# Neural-network predictions for materials that may not exist (not calculations)

In0.0625Ga0.9375P0.75Sb0.25/AlP0.6875Sb0.3125 on Si(001) was studied in ML-HSE06+SOC (remark: this method failed a lab check), where its ΔE_v (In0.0625Ga0.9375P0.75Sb0.25 relative to AlP0.6875Sb0.3125) equals 0.24 eV. the junction between GaSb and InAsP (43.75% P) (substrate: InP(001)) was studied in ML-HSE06+SOC (remark: this method failed a lab check), where its ΔE_v (GaSb relative to InAs0.5625P0.4375) equals 0.93 eV.